Predictions of a model fitted to DFT for possibly hypothetical materials (not first-principles results)

With ML-r²SCAN, we obtain for Ca2PdO4 [Pbam] a total integrated IR intensity of 4512 km/mol.